Estimates, from a fitted model

# ML-estimated bulk modulus [GPa]
F4 Rb1 Y1 = 48.5
La2 Pt2 S7 = 78
Cr1 Ga1 O3 = 220
cubic AgSbTe1.8O0.2 (Fm-3m) = 45.4
Ho1 Nb1 Te4 = 38.3
As1 Mo2 P2 = 181
Ir1 W2 = 355
tetragonal Eu1 Fe1 O4 (I41/amd) = 117
HPb0.8Ca0.2IO = 24.1
BeFe2O4 = 194
Ho1 N5 = 60
N2 O2 Sn1 Sr1 Zr1 = 147
TiAl2.01H0.26O4.43F1.74 (Pnma) = 139
BaMn2Sn9 = 48.9
N2 S1 = 8.9
Gd1 Si1 Te1 = 55
NdNb3O9 = 143
Fe0.9Ni0.1 = 146
Nd3K2Sc3As2O15 = 113
Ga8 Mn4 Y1 = 93
Eu1 Fe4 P4 Rb1 = 62
YRe1.96Ir0.04SiC = 200
Fe1 O4 Rb3 = 31.2